Crystal, Space group, Functional, F_vib(600 K) [meV atom⁻¹]
calcium silicofluoride, #148, ML-r2SCAN, -57
BeZn₃Se₄, #160, ML-r2SCAN, -147
Al₅La₃O₁₂, #230, ML-r2SCAN, -20
NaPb3Be3(AlO3)3F4, R3m, ML-r2SCAN, -38
Mn₄Zn₃Ge₃O₁₂S, #218, ML-r2SCAN+U, -60
BeMgSe₂, #160, ML-r2SCAN, -110
GaNa₂SO₄F₃, #2, ML-r2SCAN, -47
HoO₂H₂Br, #47, ML-r2SCAN+rVV10, 18
Mn2SnSe4, Pnma, ML-r2SCAN, -196
Sn₃Cu₃ZnMn₂, #216, ML-r2SCAN, -184
CuLaGe₃, #107, ML-r2SCAN, -189
SrV2O6, C2/c, ML-r2SCAN, -61
Tl₃SbBr₆, #14, ML-r2SCAN+rVV10, -302
CuKF₄, #38, ML-r2SCAN, -110
Bi₃AgSr, #119, ML-r2SCAN, -304
germanium difluoride, #19, ML-r2SCAN+rVV10, -137
Zn₂Sc, #191, ML-r2SCAN, -164
Hf₃ThO₈, #1, ML-r2SCAN, -53
O₈H₈I₂CoBr₄, #98, ML-r2SCAN+rVV10, 14
K₃Ni, #221, ML-r2SCAN, -267
Mg₂BaP₂, #164, ML-r2SCAN+rVV10, -123
AlBaSbS₄, #11, ML-r2SCAN+rVV10, -148
Ca3Co2O5Cl2, Imm2, ML-r2SCAN+U, -86
zinc germanate, #227, ML-r2SCAN, -46
ordered AlAs₀.₅P₀.₅, #115, ML-r2SCAN, -82
InCu₂Y₂, #127, ML-r2SCAN, -202
PdCoLa₂O₆, #148, ML-r2SCAN+U, -75
Fe2AsP, I-42d, ML-r2SCAN, -92
yttrium oxybromide, #129, ML-r2SCAN+rVV10, -119
W₂TbLiO₈, #13, ML-r2SCAN, -47
HgAl₄Sr₄P₆, #11, ML-r2SCAN, -133
Rh₈Fe₄La, #139, ML-r2SCAN, -160